Estimates from a network trained on simulations for materials that may not exist.

* VCr22GaC10 (P-6m2), (10-10) surface: ML-DFT (r2SCAN) oxygen adsorption energy calculated with the r²SCAN functional -1.96 eV
* (100) AlPt₂Ti surface (Fm3̄m, No. 225): an ML model of the study of adsorption in HSE06 (starting from r2SCAN+rVV10's structures) HSE06 adsorption energy of O -1.52 eV
* Al7Ni3Ag14 (P4212), (100) surface: ML-RPBE ΔE_O (RPBE) -0.52 eV
* (115) AgAu₃InPd₅ surface (P4/mmm, No. 123): ML-RPBE ΔE_O (RPBE) 1.76 eV
* (0001) Fe₃Ti₅ surface (R3̄m, No. 166): ML-RPBE ΔE_S (RPBE) -3.21 eV
* (0001) B₃IrTi₂ surface (P3̄m1, No. 164): an ML model of the study of adsorption in HSE06+D4 (starting from r2SCAN's structures) energy of adsorption of hydrogen from D4-corrected HSE06 -0.40 eV
* (100) Co₄InLu surface (F4̄3m, No. 216): an ML model of the study of adsorption in HSE06 (starting from r2SCAN's structures) energy of adsorption of CO from the Heyd–Scuseria–Ernzerhof (HSE06) functional -2.06 eV
* (0001) As₅Fe₄ surface (P3̄, No. 147): an ML model of the study of adsorption in HSE06 (starting from r2SCAN+rVV10's structures) HSE06 adsorption energy of H -0.28 eV